Estimated by a model fitted to DFT

Task: estimate the ML-estimated HSE06 result for the Pt-on-C substitution and a single B atom replacing C on neighbouring sites in diamond (C).
Answer: reaction energy gain for B_C(-1) + Pt_C(0) → B_C–Pt_C(-1) 0.3 eV

Task: estimate the surrogate HSE06 result for substitutional silicon on the germanium sublattice next to a carbon atom at an interstitial site in rutile GeO2.
Answer: binding energy (positive if they attract) (Si_Ge(0) + C_i(+2) → Si_Ge–C_i(+2)) 0.54 eV

Task: estimate the ML-predicted HSE06 result for Be on Zn's site next to Fe on Ga's site in crystalline InGaZnO4, with Ga and Zn ordered in rows.
Answer: binding energy of the complex formed via Be_Zn(0) + Fe_Ga(-1) → Be_Zn–Fe_Ga(-1) 0.1 eV

Task: estimate the surrogate HSE06 result for an extra Li atom between lattice sites as a nearest neighbour of interstitial H in wurtzite GaN.
Answer: neutral-state association energy 1.75 eV

Task: estimate the ML-HSE06 result for the first-neighbour pair formed by Al occupying one Zn site and substitutional N on the S site in zinc-blende ZnS [F-43m].
Answer: binding energy (attraction positive) for Al_Zn(+1) + N_S(-1) → Al_Zn–N_S(0) 1.01 eV

Q: What does ML-predicted HSE06 give for Sb on the Sn sublattice in the first coordination shell of Al at a site normally held by Sn in litharge-type SnO?
A: The neutral binding energy is 0.59 eV.

Q: What does ML-predicted HSE06 give for an Ag atom occupying a Ga site paired with Li on the Ga site in β-Ga2O3?
A: The binding energy (positive if they attract) (Fermi level at the conduction band's bottom) is -1.39 eV.

Q: What does ML-estimated HSE06 give for one Ca atom in place of a host Si atom with substitutional C on the N site as its nearest neighbour in beta-Si3N4 [P63/m]?
A: The neutral binding energy is 1.59 eV.